Surrogate-model predictions

Within ML-estimated r²SCAN+rVV10, Ccce AuSn4(001) covered by I41md NbP(101) is found to have a W_sep of 1.86 J/m². Cmcm ScGe2(010) covered by P-6m2 MoC(10-10) was studied in ML-estimated r²SCAN+rVV10, where its W_sep equals 3.19 J/m². Within ML-estimated r²SCAN+rVV10, I41/a SrAu2O4(100) covered by P21/m Pt6Si5(001) (remark: this method failed a lab check: work of separation) is found to have a W_sep of 3.99 J/m². Within ML-estimated r²SCAN+rVV10, Pbcn W2C(101) covered by I4/mmm MoSi2(101) is found to have a W_sep of 4.05 J/m². Within ML-estimated r²SCAN+rVV10, P63/mmc La(0001) covered by Fddd TiGe2(010) is found to have a W_sep of 2.35 J/m². Within ML-estimated r²SCAN+rVV10, Rh(111) on TaB(111) (CrB structure) (remark: this method has passed no lab check, and failed one on pairs that react) is found to have a W_sep of 5.3 J/m². the Si-terminated Ti3SiC2(0001)–CoAl(110) interface was studied in ML-estimated r²SCAN+rVV10 (remark: this method has passed no lab check, and failed one on pairs that react), where its W_sep equals 3.77 J/m². the OsO2(110)–Cu3Au(111) interface was studied in ML-estimated r²SCAN+rVV10 (remark: this method has passed no lab check, and failed one on pairs that react), where its W_sep equals 1.71 J/m². Within ML-estimated r²SCAN+rVV10, Fd-3m C(100) covered by R-3 ZnTiO3(10-14) is found to have a W_sep of 1.83 J/m². Within ML-estimated r²SCAN+rVV10, R3m GeTe(11-20) covered by R-3c InF3(10-14) is found to have a W_sep of 0.71 J/m². Im-3m Cr(110) on Fm-3m InTe(111) was studied in ML-estimated r²SCAN+rVV10, where its W_sep equals 2.02 J/m². Within ML-estimated r²SCAN+rVV10, Ti(0001) on Ni2B(112) (CuAl2 structure) (remark: this method has passed no lab check, and failed one on pairs that react) is found to have a W_sep of 5.24 J/m². R-3m BaTiF6(01-12) covered by Fd-3m Bi2Ir2O7(100) was studied in ML-estimated r²SCAN+rVV10 (remark: this method failed a lab check: work of separation), where its W_sep equals 0.51 J/m². I4/mmm MoSi2(001) covered by Fm-3m NdS(100) was studied in ML-estimated r²SCAN+rVV10, where its W_sep equals 1.69 J/m². Within ML-estimated r²SCAN+rVV10, Pnma Pt3Ge2(100) on Cmcm AgCuS(001) (remark: this method failed a lab check: work of separation) is found to have a W_sep of 2.13 J/m². Within ML-estimated r²SCAN+rVV10, F-43m GaAs(110) covered by P21/m In6S7(100) is found to have a W_sep of 0.9 J/m². Pm-3m KMgH3(100) covered by Pm-3m ThRh3(100) was studied in ML-estimated r²SCAN+rVV10 (remark: this method failed a lab check: work of separation), where its W_sep equals 1.24 J/m². Within ML-estimated r²SCAN+rVV10, Fm-3m K2S(111) covered by Pm-3m HoMg(110) (remark: this method failed a lab check: work of separation) is found to have a W_sep of 0.41 J/m². the ZrSiO4(101)–RuAl(110) interface was studied in ML-estimated r²SCAN+rVV10 (remark: this method failed a lab check: a work of adhesion's change between two substrates), where its W_sep equals 1.36 J/m². Im-3m Ta(110) covered by Pm-3m TmAu(110) was studied in ML-estimated r²SCAN+rVV10, where its W_sep equals 3.27 J/m². Within ML-estimated r²SCAN+rVV10, P4/mmm MnPt(001) covered by Pnma CoB(210) is found to have a W_sep of 4.16 J/m². Pm-3m TaIr3(111) covered by P63/mmc Sr(0001) was studied in ML-estimated r²SCAN+rVV10, where its W_sep equals 2.63 J/m². P63mc GaN(10-10) covered by P63/mmc Sr(10-11) was studied in ML-estimated r²SCAN+rVV10 (remark: this method failed a lab check: work of separation), where its W_sep equals 1.84 J/m². Within ML-estimated r²SCAN+rVV10, I4/mcm TlInSe2(100) covered by Pnma YCuS2(001) is found to have a W_sep of 0.26 J/m². the Mo2C(110)–Ce(001) interface was studied in ML-estimated r²SCAN+rVV10 (remark: this method has passed no lab check, and failed one on pairs that react), where its W_sep equals 3.95 J/m². Within ML-estimated r²SCAN+rVV10, P63/mmc Re(10-10) covered by P63/mmc PtSn(10-11) is found to have a W_sep of 3.4 J/m². P-3m1 Ag2F(01-11) on Cmcm CrB(010) was studied in ML-estimated r²SCAN+rVV10, where its W_sep equals 2.7 J/m². Ta(110) on LaGaO3(010) (orthorhombic perovskite structure) was studied in ML-estimated r²SCAN+rVV10 (remark: this method failed a lab check: a work of adhesion's change between two substrates), where its W_sep equals 3.54 J/m². Cmcm FeAl6(100) covered by R-3m PtCoO2(01-12) was studied in ML-estimated r²SCAN+rVV10, where its W_sep equals 2.89 J/m². P42/mnm RuO2(101) covered by Fm-3m Pd(111) was studied in ML-estimated r²SCAN+rVV10, where its W_sep equals 2.09 J/m². Within ML-estimated r²SCAN+rVV10, Fm-3m Au(111) covered by I4/mmm VNi3(001) is found to have a W_sep of 3.74 J/m². P63/mmc BN(0001) covered by Im-3m Nb(111) was studied in ML-estimated r²SCAN+rVV10 (remark: this method failed a lab check: work of separation), where its W_sep equals 0.57 J/m².